In place of calculations or measurements, all entries below give a machine-learned model's estimate of what the named method would yield. Some random noise has been added.

Density functional theory with surrogate HSE06 puts the pairing energy (neutral defects, > 0 is attractive) for a nearest-neighbor S_Te–C_i pair in cubic ZnTe at 1.1 eV.
In this work, the E$_{b}$ (neutral defects, energy released on pairing) for the Sr–Bi complex (Sr$_{Si}$–Bi$_{Si}$) in zinc-blende SiGe (an ordered alloy) at the surrogate HSE06 level is about 1.4 eV.
In surrogate HSE06, the binding energy (positive if they attract) (between neutral defects) associated with Nb on Sn's site next to Ti on Sn's site in alpha-SnO (P4/nmm) is -0.39 eV.
Our surrogate HSE06 estimate of the binding energy E_b (neutral defects, positive means attraction) for a pair made of a rhenium substitutional and a beryllium substitutional (ReGe–BeGe) in Ge is about 0.27 eV.
The surrogate r2SCAN result for the relaxed adhesion energy (work per area to split the interface, minimized over which surface keeps the impurity) of Pt3Sn(111) bonded to S-terminated Ti2SC(0001) with Cl at an areal density of 11.3 nm^-2 in between (remark: not checked against measurements) is 0.06 J/m^2.
The surrogate HSE06 prediction for the E$_{bind}$ (neutral pair from neutral constituents, energy cost of separating the pair) of the (Zn$_{\mathrm{Ge}}$ + Na$_{\mathrm{i}}$) complex in zinc-blende Si$_{0.5}$Ge$_{0.5}$ (ordered alloy) is about 1.4 eV.
If you need the segregation energy per dopant atom for the N_i defect placed at the Pd2Ge-on-Ge(111) interface (remark: an idealized interface), surrogate r2SCAN gives -1.18 eV.
Going by surrogate HSE06, the total binding energy (neutral cluster relative to all its separate neutral parts, positive if bound) for the vacancy-dopant cluster MgAsV in diamond-cubic Ge (Fd-3m) should be 3.8 eV.
The binding energy of the added interstitial that surrogate HSE06 assigns to the Fe interstitial trapped by a cluster of three N substituted next to a vacancy in diamond-cubic Ge (Fd-3m) (remark: all defects neutral) is 1.85 eV.
For reference, the surrogate r2SCAN bulk-to-interface transfer energy (dopant energy at the best interface site minus that in the semiconductor) for the Li interstitial at the interface of Er5Si3 on Ge(001) (remark: an idealized interface) is -0.9 eV.
The entry for H at an interstitial site at the interface that SiGe(001) forms with ZrC (rock salt) (remark: an idealized interface) records the surrogate r2SCAN interface segregation energy (referenced to the dopant inside the semiconductor, negative if the best interface site attracts it) as -1.45 eV.
Next is As on W's site next to P on W's site in 2H-WS2 (P63/mmc), where surrogate HSE06 puts the pair binding energy (positive = bound) for neutral pair from neutral constituents at about 0.52 eV.
The entry for an interface holding 11.2 F atoms per square nanometre between Ta(110) and TiN(001) (remark: not checked against measurements) records the surrogate r2SCAN relaxed separation work as 0.7 J/m^2.
The surrogate r2SCAN number for the segregation energy (energy change on moving the dopant from inside the semiconductor to its most stable interface site) of the S_i defect at the boundary between Si(110) and a film of NbGe2 (CrSi2 type) (remark: an idealized interface) is -2.4 eV.
Within surrogate HSE06, the binding energy (positive if they attract) (between neutral defects) for Ca on Si's site next to interstitial Hf in zinc-blende SiGe (F-43m, an ordered alloy) comes to 2.44 eV.
We consider an interstitial Hf atom attached to the vacancy-dopant cluster Zn2V in germanium, for which the surrogate HSE06 attachment energy (one extra neutral interstitial joining a neutral cluster, positive if bound) is 2.6 eV.
Estimated binding energy (neutral pair from neutral constituents, positive = bound) for Zr on In's site next to interstitial Na in InGaZnO4 (P2/m, an ordered alloy) (surrogate HSE06): 0.6 eV.
